Calculated results with some random noise added

- beta-Ga2O3 in C2/m, nearest-neighbor pair of magnesium replacing a gallium atom and chlorine replacing an oxygen atom: approximate HSE06 binding energy with the Fermi level at mid-gap 0.28 eV
- monoclinic HfO2, N on O's site next to interstitial Li: approximate HSE06 (remark: N_O–Li_i(+5) may not be converged) energy released by the reaction N_O(+4) + Li_i(+1) → N_O–Li_i(+5) -0.05 eV
- monoclinic ZrO2, complex of interstitial O and interstitial O: approximate HSE06 complex binding energy, O_i(-2) + O_i(-2) → O_i–O_i(-4) -0.16 eV
- wurtzite GaN, oxygen at a nitrogen site next to an extra, interstitial hydrogen atom: approximate HSE06 binding energy in the neutral charge state 1.3 eV
- zinc-blende GaAs in F-43m, single Li interstitial next to the N-on-As substitution: approximate HSE06 (remark: the host may rearrange around N_As–Li_i(-1)) binding energy with the Fermi level at the conduction band's bottom -0.17 eV
- silicon, C replacing a Si atom paired with an extra, interstitial H atom: approximate HSE06 complex binding energy for total charge +1 0.27 eV
- 4H-SiC, substitutional F on the C sublattice beside B replacing a Si atom: approximate HSE06 complex binding energy for total charge +2 2.83 eV
- alpha-quartz SiO2 in P3221, extra Na atom between lattice sites in the first coordination shell of the Zr_Si substitutional defect: approximate HSE06 pair binding energy (Zr_Si(0) + Na_i(+1) → Zr_Si–Na_i(+1)) 0.13 eV
- alpha-Al2O3, Al vacancy immediately neighbouring Zn occupying one Al site: approximate HSE06 (remark: Zn_Al–v_Al can rearrange into a lower defect; v_Al can rearrange into a lower defect) binding energy associated with Zn_Al(-1) + v_Al(0) → Zn_Al–v_Al(-1) 0.24 eV
- wurtzite ZnO in P63mc, nearest-neighbor pair of fluorine on the oxygen site and a F_O substitution: approximate HSE06 E_B (neutral) -0.27 eV